Estimated by a model fitted to DFT

With surrogate r²SCAN+rVV10, we obtain for a film of TmMg (110) on V (110) a work of separation of 3.17 J/m².
Calculations on a film of HfRu (110) on V6C5 (0001) with surrogate r²SCAN+rVV10 yield a work of separation of 4.81 J/m².